Surrogate-model predictions (not first-principles results).

ML-DFT-r2SCAN predicts that gadolinium scandium manganese oxide (Gd3Sc3Mn2O14) (I4/m, No. 87) has a largest phonon frequency in the Brillouin zone of 717 cm^-1.